Estimated by a model fitted to DFT

monoclinic HfO2, Al atom occupying a Hf site paired with Cu in place of one Hf atom by ML-predicted HSE06 (remark: shallow levels aren't counted) → ε(+1/0) referenced to the valence band edge 0.45 eV